Task: estimate the ML-DFT (r2SCAN) result for orthorhombic In$_2$La$_2$BaS$_7$ (No. 55) (at 300 K).
Answer: isotopically pure lattice thermal conductivity 1.2 W/(m K)

Q: What does ML-r²SCAN+U give for tetragonal CdVAsO$_6$ (No. 131) (at 300 K)?
A: The isotopically pure lattice thermal conductivity is 6 W/(m K).

Q: What does ML-DFT (r2SCAN) give for rhombohedral PdBa$_4$O$_6$ (No. 167)?
A: The mean lattice thermal conductivity with one isotope of each element at 300 K by the Boltzmann equation in r2SCAN is 2.9 W/(m K).

Q: What does ML-DFT (r2SCAN) give for Mn3TeS2 (Ibam) (temperature: 300)?
A: The mean lattice thermal conductivity with one isotope of each element at 300 K by the Boltzmann equation in r2SCAN is 3.0 W/(m K).

Task: estimate the ML-DFT (r2SCAN) result for cubic Ti$_4$Cu$_3$CaO$_{12}$ (No. 204) (at 300 K).
Answer: isotopically pure lattice thermal conductivity 5 W/(m K)

Q: What does ML-r²SCAN+rVV10 give for trigonal Ba$_2$SeCl$_2$ (No. 164)?
A: The mean lattice thermal conductivity with one isotope of each element at 300 K by the Boltzmann equation in r2SCAN is 2.6 W/(m K).

Q: What does ML-DFT (r2SCAN) give for tetragonal Mg$_2$Sc$_2$GeO$_7$ (No. 113) (at 300 K)?
A: The isotopically pure lattice thermal conductivity is 6 W/(m K).

Q: What does ML-DFT (r2SCAN) give for monoclinic Mg$_3$Be$_3$Si$_2$Ge$_3$MoN$_{12}$ (No. 15) (at 300 K)?
A: The isotopically pure lattice thermal conductivity is 27 W/(m K).

Task: estimate the ML-r²SCAN+rVV10 result for triclinic Zn$_2$MgCa$_9$Te$_{12}$ (No. 1).
Answer: mean lattice thermal conductivity with one isotope of each element at 300 K by the Boltzmann equation in r2SCAN 1.5 W/(m K)

Q: What does ML-r²SCAN+rVV10 give for tetragonal HgAg$_2$GeTe$_4$ (No. 82) (at 300 K)?
A: The isotopically pure lattice thermal conductivity is 0.4 W/(m K).

Task: estimate the ML-r²SCAN+U result for trigonal NpFeF$_6$ (No. 157) (at 300 K).
Answer: isotopically pure lattice thermal conductivity 2.9 W/(m K)

Task: estimate the ML-DFT (r2SCAN) result for orthorhombic TiSc$_2$O$_5$ (No. 62).
Answer: mean lattice thermal conductivity with one isotope of each element at 300 K by the Boltzmann equation in r2SCAN 5 W/(m K)